Estimates for ideal, clean interfaces

Task: estimate the ML-predicted r2SCAN+rVV10 result for Sc$_{2}$Se$_{3}$(001) on top of AlInN$_{2}$(100) [wurtzite (11-20)].
Answer: work of separation 0.87 J/m²

Task: estimate the ML-predicted r2SCAN+rVV10 result for Zr$_{2}$Si(211) on top of cubic GeTe(111) (remark: this method failed a lab check: work of separation).
Answer: work of separation 1.93 J/m²